Estimates, from a fitted model

For each compound: ML-estimated bulk modulus [GPa]; ML-estimated elastic modulus E [gigapascals]
RuCoYMg, 97 110
ZrNaAsO, 72 100
Co$_{4}$Na$_{3}$Sb$_{2}$O$_{10}$, 107 130
FeZn$_{4}$AlO$_{7}$ (space group P6$_{3}$/mmc), 176 180
Al$_{3}$Pt$_{2}$Yb (space group P6/mmm), 140 160
Co$_{2}$ScB$_{2}$N, 234 300
Y0.09Hf0.91O1.9, 194 240
PdHoO (space group P2$_{1}$3), 141 140
Na$_{6}$Sb$_{3}$Ag$_{2}$N$_{3}$O$_{7}$, 39.0 51
TiB$_{1.379}$Al$_{0.591}$, 186 390
Zr$_{0.96}$Ce$_{0.04}$O$_{2}$, 171 230
MgCr$_{2}$C, 142 220
Mn$_{5}$CaO$_{7}$, 149 160
Pd$_{2}$In$_{6}$MnLi$_{6}$, 56 62
Ir$_{0.21}$Ru$_{0.79}$, 322 490
Mg$_{2}$CoBa$_{2}$As$_{2}$O$_{2}$, 61 100